At the ML-r2SCAN+rVV10 level, bilayer In2Se5 (remark: this method failed a lab check) shows an ideal work of separation of 0.317 J/m^2.
At the ML-r2SCAN+rVV10 level, bilayer GaTe (remark: this method failed a lab check) shows an ideal work of separation of 0.232 J/m^2.
At the ML-r2SCAN+rVV10 level, bilayer NbCrSe5 (remark: this method failed a lab check) shows an ideal work of separation of 0.411 J/m^2.
According to ML-r2SCAN+rVV10, bilayer KC2H3O3 (remark: this method failed a lab check) has an ideal work of separation of 0.223 J/m^2.
According to ML-r2SCAN+rVV10, bilayer Zn3In2Se6 (remark: this method failed a lab check) has an ideal work of separation of 0.352 J/m^2.
At the ML-r2SCAN+rVV10 level, bilayer Sb2PTe2 (remark: this method failed a lab check) shows an ideal work of separation of 0.345 J/m^2.
According to ML-r2SCAN+rVV10, bilayer VAs4O4F(H2O)2 (remark: this method failed a lab check) has an ideal work of separation of 0.333 J/m^2.
According to ML-r2SCAN+rVV10, bilayer In2Si4O11 (remark: this method failed a lab check) has an ideal work of separation of 0.312 J/m^2.
According to ML-r2SCAN+rVV10, bilayer Bi2Te3 (remark: this method failed a lab check) has an ideal work of separation of 0.301 J/m^2.
According to ML-r2SCAN+rVV10, bilayer Au2Se (remark: this method failed a lab check) has an ideal work of separation of 0.372 J/m^2.
According to ML-r2SCAN+rVV10, bilayer GeP2 (remark: this method failed a lab check) has an ideal work of separation of 0.301 J/m^2.
According to ML-r2SCAN+rVV10, bilayer MgO(OH)2 (remark: this method failed a lab check) has an ideal work of separation of 0.647 J/m^2.
According to ML-r2SCAN+rVV10, the SrCl2 bilayer (space group No. 164) (remark: this method failed a lab check) has an ideal work of separation of 0.266 J/m^2.
At the ML-r2SCAN+rVV10 level, bilayer VSe3 (remark: this method failed a lab check) shows an ideal work of separation of 0.369 J/m^2.
According to ML-r2SCAN+rVV10, bilayer ZrNI (remark: this method failed a lab check) has an ideal work of separation of 0.261 J/m^2.
At the ML-r2SCAN+rVV10 level, bilayer Bi2TeS2 (remark: this method failed a lab check) shows an ideal work of separation of 0.278 J/m^2.
According to ML-r2SCAN+rVV10, bilayer VOS2 (remark: this method failed a lab check) has an ideal work of separation of 0.337 J/m^2.
According to ML-r2SCAN+rVV10, bilayer SiSbSe (remark: this method failed a lab check) has an ideal work of separation of 0.269 J/m^2.
According to ML-r2SCAN+rVV10, bilayer Sn2Al2Se5 (remark: this method failed a lab check) has an ideal work of separation of 0.298 J/m^2.
According to ML-r2SCAN+rVV10, bilayer SeO2 (remark: this method failed a lab check) has an ideal work of separation of 0.340 J/m^2.
According to ML-r2SCAN+rVV10, bilayer Hf3Pt2 (remark: this method failed a lab check) has an ideal work of separation of 0.409 J/m^2.
At the ML-r2SCAN+rVV10 level, bilayer Na2TeO3 (remark: this method failed a lab check) shows an ideal work of separation of 0.327 J/m^2.
According to ML-r2SCAN+rVV10, bilayer Nb2AgCl4 (remark: this method failed a lab check) has an ideal work of separation of 0.255 J/m^2.
At the ML-r2SCAN+rVV10 level, bilayer BaTeO3 (remark: this method failed a lab check) shows an ideal work of separation of 0.368 J/m^2.
According to ML-r2SCAN+rVV10, bilayer VSe2Br2 (remark: this method failed a lab check) has an ideal work of separation of 0.229 J/m^2.
According to ML-r2SCAN+rVV10, bilayer NiTeS4 (remark: this method failed a lab check) has an ideal work of separation of 0.322 J/m^2.
According to ML-r2SCAN+rVV10, bilayer ZrSeS (remark: this method failed a lab check) has an ideal work of separation of 0.278 J/m^2.
At the ML-r2SCAN+rVV10 level, bilayer AlTe2 (remark: this method failed a lab check) shows an ideal work of separation of 0.284 J/m^2.
At the ML-r2SCAN+rVV10 level, bilayer GaSiTe (remark: this method failed a lab check) shows an ideal work of separation of 0.255 J/m^2.
According to ML-r2SCAN+rVV10, bilayer NiCl2O8 (remark: this method failed a lab check) has an ideal work of separation of 0.186 J/m^2.
At the ML-r2SCAN+rVV10 level, bilayer Mg3Ge2O5(OH)4 (remark: this method failed a lab check) shows an ideal work of separation of 0.348 J/m^2.
At the ML-r2SCAN+rVV10 level, bilayer CrCu2Cd4 (remark: this method failed a lab check) shows an ideal work of separation of 0.406 J/m^2.